Surrogate-model predictions for materials that may not exist (not simulated directly):

[ML-r2SCAN with spin–orbit coupling] Li2AlSi2Ge2BO12 (space group Cm): valence spin splitting = 0.01 meV
[ML-r2SCAN with spin–orbit coupling] Na2Si2O5 (space group P2/c): valence spin splitting = 0.00 meV